Surrogate-model predictions

At the ML-estimated HSE06 level, Nb at a site normally held by Zr and Nb at a site normally held by Zr side by side in monoclinic ZrO2 shows a binding energy of the complex formed via Nb_Zr(-1) + Nb_Zr(-1) → Nb_Zr–Nb_Zr(-2) of -0.1 eV.